Learned estimates of DFT results for known or invented materials (not calculations)

We ran ML-r2SCAN+rVV10 on the Ag(111)–wurtzite-type AlN(10−10) interface (remark: this method failed a lab check) and found that its work of separation is 1.50 J/m². When BaHf8AlSe4S12 (R-3m, rhombohedral) is calculated with ML-r2SCAN+rVV10, the plasma frequency is 2.18 eV. We ran ML-r2SCAN meta-GGA on the point defect V_O^{0} in ordered Hg0.5Zn0.5O (R-3m, rhombohedral) (O-rich limit) and found that its defect formation energy is 1.80 eV. We ran ML-r2SCAN+rVV10 on the (211) surface of B2BiAs (P-4m2, tetragonal) and found that its surface energy is 1.05 J/m². When Yb2Al3Sn2 intermetallic (R3m, rhombohedral) is calculated with ML-r2SCAN meta-GGA, the energy of formation is -0.45 eV per atom. We ran ML-r2SCAN meta-GGA on amorphous Si18Ga18Te22Se42 (remark: a learned potential made the glass) and found that its static dielectric constant is 10.0. When the (112) surface of MgRhPt2 intermetallic (P4/mmm, tetragonal) is calculated with ML-GGA-PBEsol, the surface energy is 1.93 J/m². When In(001)/rhombohedral Ga2O3(0001) is calculated with ML-r2SCAN+rVV10 with HSE06 band edges (remark: this method failed a lab check), the electron barrier is 1.11 eV. We ran ML-r2SCAN meta-GGA on the Zr2Si/InAs(001) contact and found that its interface energy is 0.00 J/m². When Na6Sc3Sn4Bi8 intermetallic (Pnnm, orthorhombic) is calculated with ML-HSE06 hybrid DFT, the estimated band gap is 0.00 eV. We ran ML-r2SCAN meta-GGA on La4Rh2Ag intermetallic (Cc, monoclinic) and found that its estimated band gap is 0.00 eV. When non-crystalline LaSiOxNy (La:Si = 50:50, O:N = 88:12) is calculated with ML-r2SCAN meta-GGA (remark: a learned potential made the glass), the formation energy is -3.13 eV/atom. When O vacancy hopping in TeO (Pmmn, orthorhombic) (path: the easiest) is calculated with ML-r2SCAN on a learned potential's paths, the migration barrier is 0.52 eV. We ran ML-r2SCAN meta-GGA on nitrogen in aluminum at 550 K and found that its free energy of segregation to grain boundaries is -0.36 eV. When MnF2(101) deposited on Si(110) is calculated with ML-r2SCAN+rVV10 with HSE06 band edges, the valence offset (film less substrate) is -2.46 eV. When a dilute Sn solute in La (R-3m, rhombohedral) is calculated with ML-r2SCAN+rVV10, the heat of solution from its element is -1.73 eV.